Estimates for ideal, clean interfaces

Formula & Method & Remark & Work of separation [J/m²] \\
\hline
Pm-3m NiAl(110) on Fm-3m Ni(111) & ML-r2SCAN+rVV10 & - & 4.1 \\
MgAu(100) (Pm-3m) deposited on CaZn2As2(10-11) (P-3m1) & ML-r2SCAN+rVV10 & this method failed a lab check: work of separation & 1.1 \\
Au(110) (Fm-3m) deposited on Al(111) (Fm-3m) & ML-r2SCAN+rVV10 & - & 2.6 \\
P21/c MoO2(010) on Pm-3m YAg(110) & ML-r2SCAN+rVV10 & - & 2.6 \\
LaYO3(001) (Pnma) deposited on ScNbO4(110) (P2/c) & ML-r2SCAN+rVV10 & - & 1.6 \\
Pm-3m NiAl(110) on C2/m TiO(201) & ML-r2SCAN+rVV10 & - & 2.3 \\
I4/mmm TaNi2(001) on Im-3m W(110) & ML-r2SCAN+rVV10 & - & 5 \\
LuMg(100) (Pm-3m) deposited on NaBr(100) (Fm-3m) & ML-r2SCAN+rVV10 & this method failed a lab check: work of separation & 0.4 \\
Pnma PtGe(001) on Fm-3m ErSb(100) & ML-r2SCAN+rVV10 & - & 1.4 \\
I41md TaAs(101) on P63/mmc Ru(0001) & ML-r2SCAN+rVV10 & - & 4 \\
V3Si(100) (Pm-3n) deposited on Ba3P14(010) (P2_1/c) & ML-r2SCAN+rVV10 & this method failed a lab check: work of separation & 2.3 \\
P4/mmm FePt(101) on I-42d CuAlTe2(110) & ML-r2SCAN+rVV10 & this method failed a lab check: work of separation & 1.5 \\
In(110) (I4/mmm) deposited on YRh2(100) (Fd-3m) & ML-r2SCAN+rVV10 & - & 2.7 \\
Pt3Si(110) (C2/m) deposited on Sr3V2O8(0001) (R-3m) & ML-r2SCAN+rVV10 & this method failed a lab check: work of separation & 1.1 \\
NbIr(110) (P4/mmm) deposited on MnIr(110) (P4/mmm) & ML-r2SCAN+rVV10 & - & 4.9 \\
Pt(111) deposited on ZrSiO4(100) & ML-r2SCAN+rVV10 & this method failed a lab check: a work of adhesion's change between two substrates & 1 \\